Estimates, from a fitted model

For each compound: ML-estimated bulk modulus [GPa]; ML-estimated volume per atom [Å³/atom]; ML-estimated thermal conductivity [W/m·K]; ML-estimated characteristic Debye temperature [K]
Hf₃Ni₈N | 200, 12.5, 12.9, 346
TlTePbO₃ | 29.5, 19.7, 0.99, 162
Ga₄Hg₂GeSe₉ | 41.3, 25, 0.95, 209
Sr₁₆MnAs₉H₁₂ | 38.9, 23, 1.83, 268
LiScF₄ | 75, 11.2, 5.3, 493
LaZn₀.₇Ga₀.₃O₃ | 151, 12.7, 2.92, 412
Ta₀.₁BW₀.₉ | 358, 10.4, 35.9, 555
PdCl (F-43m) | 41.9, 20, 9.4, 169